Compound & Space group & Functional & ε_2 at 2 eV excluding the intraband (Drude) term \\
\hline
cubic LaScMn3Cu16Pd3 & F-43m & ML-r²SCAN & 18.6 \\